Compound & Functional & Remark & Result \\
\hline
amorphous Si0.8Ga0.2O1.9 on Ge & ML-r2SCAN with hybrid band edges & a learned potential made the glass; this method failed a lab check & E$_{c}$(Si$_{0.8}$Ga$_{0.2}$O$_{1.9}$) - E$_{c}$(Ge) 3.47 eV \\
a-Ca$_{0.9}$Al$_{0.1}$O$_{1.05}$ on top of GaAs & ML-r2SCAN with hybrid band edges & a learned potential made the glass; this method failed a lab check & E$_{c}$(Ca$_{0.9}$Al$_{0.1}$O$_{1.05}$) - E$_{c}$(GaAs) 1.55 eV \\
a-Hf$_{0.8}$Ti$_{0.2}$O$_{2}$ on top of 4H-SiC & ML-r2SCAN with hybrid band edges & a learned potential made the glass; this method failed a lab check & E$_{c}$(Hf$_{0.8}$Ti$_{0.2}$O$_{2}$) - E$_{c}$(4H-SiC) 0.38 eV \\
amorphous AlNO4 on Si3Ge & ML-r2SCAN with hybrid band edges & a learned potential made the glass; this method failed a lab check & E$_{c}$(AlNO$_{4}$) - E$_{c}$(Si$_{3}$Ge) 1.98 eV \\
a-Sm$_{0.6}$Sn$_{0.4}$O$_{1.7}$ on top of GaN & ML-r2SCAN with hybrid band edges & a learned potential made the glass; this method failed a lab check; 4f levels left out & E$_{c}$(Sm$_{0.6}$Sn$_{0.4}$O$_{1.7}$) - E$_{c}$(GaN) 0.11 eV \\
a-Al$_{0.8}$La$_{0.2}$O$_{1.5}$ on top of InP & ML-r2SCAN with hybrid band edges & a learned potential made the glass; this method failed a lab check & E$_{c}$(Al$_{0.8}$La$_{0.2}$O$_{1.5}$) - E$_{c}$(InP) 2.94 eV \\
amorphous Pr0.8Zr0.2O1.6 on Ge & ML-r2SCAN with hybrid band edges, after melting in r2SCAN & this method failed a lab check; 4f levels left out & E$_{c}$(Pr$_{0.8}$Zr$_{0.2}$O$_{1.6}$) - E$_{c}$(Ge) 2.64 eV \\
a-Ba$_{0.6}$Si$_{0.4}$O$_{1.2}$N$_{0.13}$ on top of 1L MoS$_{2}$ & ML-r2SCAN with hybrid band edges & a learned potential made the glass; this method failed a lab check & E$_{c}$(Ba$_{0.6}$Si$_{0.4}$O$_{1.2}$N$_{0.13}$) - E$_{c}$(MoS$_{2}$) 3.27 eV \\
a-Zr$_{0.7}$Si$_{0.3}$O$_{2}$ on top of 1L WS$_{2}$ & ML-r2SCAN with hybrid band edges & a learned potential made the glass; this method failed a lab check & E$_{c}$(Zr$_{0.7}$Si$_{0.3}$O$_{2}$) - E$_{c}$(WS$_{2}$) 1.56 eV \\
a-Zr$_{0.7}$Sn$_{0.3}$O$_{2}$ on top of 1L WSe$_{2}$ & ML-r2SCAN with hybrid band edges & a learned potential made the glass; this method failed a lab check & E$_{c}$(Zr$_{0.7}$Sn$_{0.3}$O$_{2}$) - E$_{c}$(WSe$_{2}$) 0.21 eV \\
a-Be$_{0.5}$Si$_{0.5}$O$_{1.09}$N$_{0.27}$ on top of InSb & ML-r2SCAN with hybrid band edges & a learned potential made the glass; this method failed a lab check & E$_{c}$(Be$_{0.5}$Si$_{0.5}$O$_{1.09}$N$_{0.27}$) - E$_{c}$(InSb) 4.44 eV \\
a-La$_{2}$Zr$_{2}$O$_{7}$ on top of GaN & ML-r2SCAN with hybrid band edges & a learned potential made the glass; this method failed a lab check & E$_{c}$(La$_{2}$Zr$_{2}$O$_{7}$) - E$_{c}$(GaN) 1.67 eV \\